Estimates for ideal, clean interfaces

| compound | theory | work of interfacial separation [J/m^2] |
|---|---|---|
| P63/mmc Er(0001) on P4/mmm FeNi(100) | ML-predicted r2SCAN+rVV10 | 3.9 |